# Values estimated by a neural network for real and hypothetical materials

We ran ML-DFT-r2SCAN on Sr2InSi (Amm2) and found that its bulk modulus K is 36.8 GPa.
We ran ML-DFT-r2SCAN on Y2BeZn15TePb (R-3m) and found that its bulk modulus K is 81 GPa.
When Pd7Ge3 (C2/m) is calculated with ML-DFT-r2SCAN, the bulk modulus K is 163 GPa.
When AlV3BRuC (Immm, #71) is calculated with ML-DFT-r2SCAN, the bulk modulus K is 235 GPa.
When KSbTe2 (R-3m, #166) is calculated with ML-r2SCAN+rVV10, the bulk modulus K is 31.1 GPa.
We ran ML-DFT-r2SCAN on Th5Pt4Cd (P4/mbm) and found that its bulk modulus K is 109 GPa.
We ran ML-r2SCAN+rVV10 on Rb2PaTaO6 (Fm-3m, #225) and found that its bulk modulus K is 173 GPa.
We ran ML-r2SCAN+U on Mg19FeO20 (C2/m) and found that its bulk modulus K is 169 GPa.